Predictions of a model fitted to DFT (not calculations).

ML-DFT-r2SCAN run on Ti2Zn9AgPt11Au in Pnma, #62 finished: interband ε2 at 3 eV = 15.2